Output of a DFT surrogate for possibly hypothetical materials (not first-principles results)

## ordered In0.8Ga0.2N in Cmc21, (110) facet
an ML model of the study of adsorption in HSE06+D4 (starting from r2SCAN's structures) results
energy change on fluorine adsorption using the HSE06 hybrid functional with Grimme's D4 dispersion: 0.29 eV

## Nb4Ge3 in Pbam, (111) facet
ML-RPBE results
RPBE-calculated sulfur adsorption energy ΔE_S*: -2.43 eV

## Co2B6W7C7 in Fd-3m, (111) facet
ML-RPBE results
*CO adsorption energy ΔE from RPBE: -1.72 eV

## Pd7O4 in P21212, (310) surface
an ML model of the study of adsorption in HSE06+D4 (starting from r2SCAN's structures) results
CH3 adsorption energy (HSE06+D4): 0.00 eV

## TiWC2 in R-3m, (10-14) surface
ML-RPBE results
RPBE-calculated hydrogen adsorption energy ΔE_H*: 0.09 eV

## Hf5Mn2P2Pt5 in P42/mmc, (100) facet
ML-r2SCAN results
O adsorption energy (r2SCAN): -2.42 eV

## Sc2Fe2C3 in C2/m, (100) facet
ML-BEEF-vdW, on RPBE's structures results
ΔE_CO* (BEEF-vdW): -1.66 eV

## KCu4(PO4)3 in C2/c, (130) facet
an ML model of the study of adsorption in HSE06+D4 (starting from r2SCAN's structures) results
energy change on chlorine adsorption using the HSE06 hybrid functional with Grimme's D4 dispersion: 0.35 eV